amorphous Hf0.54B0.42Lu0.04Ox
functional: ML-r²SCAN+rVV10
remark: a learned potential made the glass
average coordination number of the cations: 5.18

amorphous Si0.73Y0.16Nb0.11Ox
functional: ML-r²SCAN+rVV10
remark: a learned potential made the glass
average coordination number of the cations: 4.47

amorphous Nb45Ti39Ge16 oxide
functional: ML-r²SCAN+rVV10
remark: a learned potential made the glass
average coordination number of the cations: 5.32

amorphous SiNaOx (Si:Na = 87:13)
functional: ML-r²SCAN+rVV10
remark: a learned potential made the glass
average coordination number of the cations: 4.14

amorphous Si0.6P0.18Na0.13Y0.09Ox
functional: ML-r²SCAN+rVV10
remark: a learned potential made the glass
average coordination number of the cations: 4.36

amorphous SnZrSiWOx (Sn:Zr:Si:W = 79:10:9:2)
functional: ML-r²SCAN+rVV10
remark: a learned potential made the glass
average coordination number of the cations: 5.76

amorphous Zn35In34Sn19Ge12 oxide
functional: ML-r²SCAN+rVV10
remark: a learned potential made the glass
average coordination number of the cations: 5.10

amorphous Hf0.53Zr0.26Al0.21Ox
functional: ML-r²SCAN+rVV10
remark: a learned potential made the glass
average coordination number of the cations: 6.11

amorphous Zr64Ta26Al10 oxide
functional: ML-r²SCAN+rVV10
remark: a learned potential made the glass
average coordination number of the cations: 6.19

amorphous Zn0.58Al0.38Si0.04Ox
functional: ML-r²SCAN+rVV10
remark: a learned potential made the glass
average coordination number of the cations: 4.22

amorphous Si49Al39Zn12 oxide
functional: ML-r²SCAN+rVV10
remark: a learned potential made the glass
average coordination number of the cations: 4.14

amorphous B40Si26Mg19Al15 oxide
functional: ML-r²SCAN+rVV10
remark: a learned potential made the glass
average coordination number of the cations: 3.83